Values estimated by a neural network for known or invented materials (not calculations)

We ran ML-r2SCAN with HSE06 band edges on bromine substituting for oxygen (Br_O) in mazorite (barium phosphate) (in the growth that favours it most) (remark: further charges may be stable) and found that its formation energy ΔE_f with the Fermi level at the center of the bandgap is 2.98 eV.
We ran an ML model of the study of a defect (r2SCAN, against HSE06's band edges) on a lithium interstitial (Li_i) in SnSr2O3 [P-3m1] (remark: further charges may be stable) and found that its ΔH_f of the defect at E_F = E_VBM + E_g/2 in its most favorable growth limit is 1.28 eV.
We ran ML-r2SCAN with HSE06 band edges on fluorine substituting for sulfur (F_S) in CuBi2KS4 [Cmc2_1] (in the growth that favours it most) (remark: further charges may be stable) and found that its formation energy ΔE_f with the Fermi level at the center of the bandgap is 0.63 eV.
When lead substituting for zinc (Pb_Zn) in Zn4As2Se [I-42d] is calculated with an ML model of the study of a defect (r2SCAN+rVV10, against HSE06's band edges, with one trapped carrier's self-interaction removed) (remark: further charges may be stable), the ΔH_f of the defect at E_F = E_VBM + E_g/2 in its most favorable growth limit is 1.39 eV.
When a selenium-site vacancy (V_Se) in RhLaSe3 [Pnma] (in the growth that favours it most) is calculated with ML-r2SCAN with HSE06 band edges (remark: further charges may be stable), the formation energy ΔE_f with the Fermi level at the center of the bandgap is 1.49 eV.
We ran ML-r2SCAN with HSE06 band edges on a lanthanum-site vacancy (V_La) in PtMgLa2O6 [P2_1/c] (in the growth that favours it most) (remark: further charges may be stable) and found that its formation energy ΔE_f with the Fermi level at the center of the bandgap is 0.87 eV.
When a hydrogen interstitial (H_i) in SnCdAsP [I2_12_12_1] (in the growth that favours it most) is calculated with ML-r2SCAN+rVV10 with HSE06 band edges (remark: further charges may be stable), the formation energy ΔE_f with the Fermi level at the center of the bandgap is 1.07 eV.
We ran ML-r2SCAN with HSE06 band edges on antisite magnesium on the cadmium sublattice (Mg_Cd) in CdHgMg2S4 [I-42m] (in the growth that favours it most) (remark: further charges may be stable) and found that its formation energy ΔE_f with the Fermi level at the center of the bandgap is -0.02 eV.
We ran ML-r2SCAN with HSE06 band edges on oxygen substituting for sulfur (O_S) in BaCu2SnS4 (CBTS) [P3_121] (in the growth that favours it most) (remark: further charges may be stable) and found that its formation energy ΔE_f with the Fermi level at the center of the bandgap is 0.87 eV.
We ran ML-r2SCAN with HSE06 band edges on a thallium-site vacancy (V_Tl) in Y3TlO6 [C2] (in the growth that favours it most) (remark: further charges may be stable) and found that its formation energy ΔE_f with the Fermi level at the center of the bandgap is 3.90 eV.
We ran ML-r2SCAN+rVV10 with HSE06 band edges on platinum substituting for selenium (Pt_Se) in Y2Se3 (yttrium(III) selenide) [Fddd] (in the growth that favours it most) (remark: further charges may be stable) and found that its formation energy ΔE_f with the Fermi level at the center of the bandgap is 2.22 eV.
When terbium substituting for lanthanum (Tb_La) in Np2LaK3Te6 [C2/m] (in the growth that favours it most) is calculated with ML-r2SCAN+rVV10 with HSE06 band edges (remark: further charges may be stable), the formation energy ΔE_f with the Fermi level at the center of the bandgap is -0.02 eV.